Estimates, from a fitted model

Each compound, then its ML-estimated band gap [eV]
MgFe2WO6 1.69
BaSr2As2 1.63
La2HgSe4 1.54
Rb2GeHgTe4 1.07
K2ZrSe2S 1.99
CsPb2Cl1.2Br3.8 3.83
CaInS2Br 2.76
Cs2InSbSe4 2.02
Sn0.99Ge0.01Se 0.88
Zr0.97Cs0.03Se3 1.14
Sr2.94Ba0.06GeO 0.80
As2S0.03Se2.97 1.90
Fe2Zr2O7 2.07
SnS1.8Se0.2 1.94
CsSr0.98Tm0.02Cl3 7.67
GeNa2S2Se 2.79
FeSbSe 0.26
La2MgPd0.99Mn0.01O6 1.80
Al0.066Zn0.2778Cd0.6482Te1.008 1.79
LiHgPS4 2.94
Er0.5Lu0.5BiW2O9 3.34
KGa0.8C0.2Cl4 5.24
KYGeSe4 2.24
KAlS2 4.48